Rough figures, taken from calculations and perturbed at random

Si3N4, Au atom at an interstitial site in the +1 charge state, β-phase by approximate HSE06 => diffusion barrier (along [0 0 1]) 0.5 eV
C54 TiSi2, substitutional Nb on the Ti sublattice diffusing with a Ti vacancy by approximate r2SCAN => migration barrier (in all three dimensions) 4.66 eV
zinc-blende GaP, 0 state of the interstitial Mn atom, unpaired electrons: 3 by approximate r2SCAN => migration enthalpy (in all three dimensions) 0.47 eV
ZnO, -1 state of vacancy-mediated Al_Zn (V_Zn partner), wurtzite by approximate HSE06 => migration enthalpy (within the (0 0 1) plane) 2.24 eV